Calculated results with some random noise added

At the approximate HSE06 level, Al occupying one Ga site paired with one C atom in place of a host N atom at nearest-neighbour distance in wurtzite GaN (space group P63mc) shows a binding energy (positive if they attract) (Fermi level at the conduction band's bottom) of -0.05 eV.